ML estimates for real and hypothetical materials (not first-principles results)

Compound, Space group, Method, Remark, Result
"melt-quenched amorphous Si–Ta–O (22.9 at.% Si, 8.9 at.% Ta and 68.2 at.% O)", -, ML-r²SCAN, a learned potential made the glass, ΔE_form -2.92 eV per atom
monoclinic MgCl2·10H2O, No. 12, ML-r2SCAN+rVV10, -, electron effective mass m* 0.50 m0